Approximate values from a learned model

[ML-DFT (r2SCAN)] Sn4Rh2Ca3O14 in C2, (012) slab, from the bulk band edges: E_vac − E_VBM = 5.5 eV
[ML-hybrid DFT (HSE06)] MgSeO4 in Cmcm, (001) surface, from the bulk band edges: E_vac − E_VBM = 8.2 eV
[ML-DFT (r2SCAN)] InBiV2O8 in P-3m1, (0001) surface, from the bulk band edges: E_vac − E_VBM = 6.7 eV
[ML-DFT (r2SCAN)] AlCd2AgO4 in I-42m, (103) slab, from the bulk band edges: E_vac − E_VBM = 5.7 eV
[ML-r2SCAN+rVV10] IrSbAs in P2_1/c, (111) slab, from the bulk band edges: E_vac − E_VBM = 5.0 eV
[ML-DFT (r2SCAN)] InZn2O2N in Cmc2_1, (010) slab, from the bulk band edges: E_vac − E_VBM = 5.8 eV
[ML-hybrid DFT (HSE06)] Zn2P2S7 in P-62c, (10-10) slab, from the bulk band edges: E_vac − E_VBM = 6.6 eV
[ML-hybrid DFT (HSE06)] calcium iodide in P-3m1, (10-11) slab, from the bulk band edges: E_vac − E_VBM = 7.1 eV